Estimates, from a fitted model

Columns: ML-estimated highest phonon frequency [cm⁻¹]; ML-estimated thermal conductivity k [W/(m K)]; ML-estimated formation enthalpy [eV/atom]
BaNa8O5: 407 2.50 -1.7
Mn0.99Se0.01: 306 5.7 -0.07
Cu2Mg0.6Fe0.4SnS4: 372 1.99 -0.64
ZnTeO4: 803 10.7 -1.4
Cr2Rb3HO8: 1432 1.30 -1.9
PrFe3In4O12: 681 4.00 -2.1
BaO4P2: 1075 2.47 -2.6
O3V: 1020 4.29 -2.1
CuNa6Cl8: 265 1.39 -1.8
Tl0.94Mo2.4Cd0.6Se3: 302 1.25 -0.48
Pr(SeH)3: 2149 1.26 -0.9
Zn2GeO1.6S2.4: 682 3.25 -1.2
Sn2Sb2Te5: 155 0.54 -0.24
Te2PbC2N2: 2269 1.54 0.30
Y2N3: 928 5.8 -1.4
Ge6H5: 1750 7.8 0.12
CsZrF5: 620 1.16 -3.8
NiH6C6S2O4: 3415 2.57 -0.42
Bi4Se2.9S0.1: 181 0.64 -0.25
Br6GeRb2: 243 0.58 -1.3
FeAs2O4: 816 2.49 -1.4
Zn0.982Cr2.006Al0.0032Cl0.0008O4: 683 8.6 -2.3
Tl7Fe4Te8: 207 0.73 -0.24
PrTeI: 160 0.97 -1.7